Surrogate-model predictions

crystal; space group; system; theory; result
SiC; -; Zn_Si-V_Si pair, q = +1, 4H; ML-predicted HSE06; migration energy 4.61 eV
rutile GeO2; -; N interstitial in charge state 0; ML-predicted r2SCAN; activation energy for migration 1.3 eV
BeO; P63mc; diffusing Pd interstitials in the 0 charge state, wurtzite; ML-predicted r2SCAN; migration barrier 0.67 eV
monoclinic HfO2; -; P interstitial in charge state +1; ML-estimated HSE06; hopping barrier for long-range diffusion 2.62 eV
GaAs; F-43m; migration of interstitial chromium, zinc-blende, charge 0; surrogate HSE06; rate-limiting migration barrier 0.51 eV
HfSiO4; -; N(i) in the +1 charge state, zircon-type; ML-estimated HSE06; migration barrier 2.05 eV
ZrO2; P21/c; interstitial Fe atoms with charge +2, monoclinic; ML-r2SCAN; migration barrier 3.21 eV
YF3; -; S_F with a neighbouring V_F carrying total charge -2, orthorhombic; ML-r2SCAN; migration enthalpy 2.13 eV
TaN; P-6m2; Co_N bound to a nearest-neighbour N vacancy, WC-type; surrogate r2SCAN; migration energy 4.79 eV
Y3Al5O12; Ia-3d; As_int^+5, garnet; ML-estimated HSE06; kinetic barrier to long-range diffusion 1.74 eV
Sc2O3; Ia-3; vacancy-mediated Mn_Sc (V_Sc partner) in charge state -4, bixbyite; ML-estimated r2SCAN; kinetic barrier to long-range diffusion 2.21 eV
zircon, ZrSiO4; -; I_O with a neighbouring V_O [-1]; ML-estimated HSE06; long-range migration barrier 4.29 eV
Ta; Im-3m; scandium hopping via vacancies, bcc, on Ta's site, paired with a vacancy of Ta; estimated r2SCAN; rate-limiting migration barrier 0.84 eV
GaN; -; -4 state of Ba(Ga) diffusing via V(Ga), wurtzite; ML-estimated r2SCAN; kinetic barrier to long-range diffusion 2.68 eV
Al2O3; C2/m; interstitial Ni diffusion, θ-phase, charge +1; surrogate r2SCAN; activation energy for migration 0.18 eV
anatase TiO2; -; Ba_Ti–V_Ti pair [-6]; ML-predicted HSE06; diffusion barrier 2.36 eV
germanium; -; Br substituting Ge and migrating via a Ge vacancy, q = -1; ML-HSE06; hopping barrier for long-range diffusion 1.38 eV
Cu2O; Pn-3m; Ga_i carrying total charge +1, cuprite; estimated r2SCAN; migration barrier 0.58 eV
MgO; -; mobile interstitial Cl in the +1 charge state, rock-salt; ML-estimated r2SCAN; hopping barrier for long-range diffusion 1.43 eV
InP; F-43m; vacancy-mediated cadmium diffusion, zinc-blende, on In's site, paired with a vacancy of In, charge -4; estimated r2SCAN; migration energy 1.76 eV
diamond; -; S interstitial, q = -2; surrogate r2SCAN; migration barrier 4.07 eV
rhombohedral LaAlO3; -; interstitial Cr atom [+6]; surrogate r2SCAN; migration barrier 2.86 eV
Si; Fd-3m; N_Si with a neighbouring V_Si carrying total charge -2, diamond-cubic; ML-estimated r2SCAN; diffusion barrier 2.29 eV
zinc-blende ZnTe; -; Au in interstitial configuration carrying total charge +1; ML-HSE06; long-range migration barrier 0.38 eV